ML-r²SCAN+rVV10 with HSE06 band edges gives monolayer PtS2 on Ag(110) (remark: this method failed a lab check) an n-type SBH of 0.8 eV. ML-r²SCAN gives amorphous 62.8CaO-16.3Al₂O₃-20.9TiO₂ (mol%) (remark: a learned potential made the glass) a per-atom formation energy of -3.2 eV atom⁻¹. ML-HSE predicts that amorphous Ga14Si16Te70 (remark: a learned potential made the glass) has a predicted electronic gap not counting tail states of 1.5 eV. ML-r²SCAN predicts that dilute-limit Sn incorporation in fcc metallic silver has a solution energy relative to the elemental solute of 0.0 eV.